Estimated by a model fitted to DFT

Calculations on P63/mcm Ta5N6(10-10) on Fm-3m CoSi2(110) with surrogate r²SCAN+rVV10 yield a work of separation of 3.34 J/m². Calculations on a P63/mmc Ta2GaC (0001)/P6/mmm ytterbium disilicide (10-11) junction with surrogate r²SCAN+rVV10 yield a work of separation of 3.74 J/m². With surrogate r²SCAN+rVV10, we obtain for a Fm-3m nickel (100)/I4/mmm RbAgO (110) junction (remark: this method failed a lab check: work of separation) a work of separation of 0.76 J/m². With surrogate r²SCAN+rVV10, we obtain for a P6222 niobium digermanide (10-11)/Fm-3m cobalt disilicide (111) junction a work of separation of 2.46 J/m². Calculations on a P-4m2 InGaAs2 (100) [zincblende (110)]/Fddd SrN6 (011) junction with surrogate r²SCAN+rVV10 yield a work of separation of 0.57 J/m². With surrogate r²SCAN+rVV10, we obtain for Fm-3m Ag(100) on P21/c Pb2O3(10-1) (remark: this method failed a lab check: work of separation) a work of separation of 1.36 J/m². With surrogate r²SCAN+rVV10, we obtain for a Pa-3 copper disulfide (110)/Fm-3m Co2FeAl (110) junction a work of separation of 2.78 J/m². Calculations on a Fd-3m YIr2 (100)/I-4 zinc gallium telluride (100) junction with surrogate r²SCAN+rVV10 (remark: this method failed a lab check: work of separation) yield a work of separation of 2.16 J/m². Calculations on a R-3 Pd20Te7 (11-20)/Pm-3m LiTl (110) junction with surrogate r²SCAN+rVV10 yield a work of separation of 1.93 J/m². Calculations on a R-3m bismuth (01-12)/C2/m magnesium metavanadate (001) junction with surrogate r²SCAN+rVV10 (remark: this method failed a lab check: work of separation) yield a work of separation of 0.28 J/m². Calculations on a Cmcm nickel monoboride (111)/Fm-3m germanium telluride (100) junction with surrogate r²SCAN+rVV10 (remark: this method failed a lab check: work of separation) yield a work of separation of 1.02 J/m². With surrogate r²SCAN+rVV10, we obtain for a Fd-3m LiZn (110)/Pnma barium cerate (001) junction (remark: this method failed a lab check: work of separation) a work of separation of 1.48 J/m².